Task: estimate the ML-r²SCAN+rVV10 result for Sn-terminated SrSnO₃(010) covered by La(001) (remark: this method failed a lab check).
Answer: ideal work of separation (W_sep) 3.94 J/m^2

Task: estimate the ML-r²SCAN+rVV10 result for Mg(0001) on MoB(112) (α-MoB structure) (remark: this method failed a lab check).
Answer: ideal work of separation (W_sep) 2.42 J/m^2

Q: What does ML-r²SCAN+rVV10 give for MoSi₂(101) covered by Rh(111) (remark: this method failed a lab check)?
A: The ideal work of separation (W_sep) is 4.81 J/m^2.

Q: What does ML-r²SCAN+rVV10 give for IrO₂(100) covered by Ta(110) (remark: this method failed a lab check)?
A: The ideal work of separation (W_sep) is 5.78 J/m^2.